Approximate values from a learned model for materials that may not exist (not simulated directly)

Cl4SrZn (I4_1/a, no. 88) by ML-HSE06 -> predicted band gap 6.1 eV
Ag3P7Sn (P2_1/m, no. 11) by ML-HSEsol -> predicted band gap 1.0 eV